ruthenium(10-10)/single-layer gallium selenide contact
functional: ML-r2SCAN+rVV10
unrelaxed work of separation: 1.2 J/m²

monolayer HfSe2 on Zn(0001)
functional: ML-r2SCAN+rVV10
unrelaxed work of separation: 0.5 J/m²

zirconium ditelluride/single-layer molybdenum disulfide contact
functional: ML-r2SCAN+rVV10
unrelaxed work of separation: 0.3 J/m²

titanium disulfide/single-layer tungsten diselenide contact
functional: ML-r2SCAN+rVV10
unrelaxed work of separation: 0.3 J/m²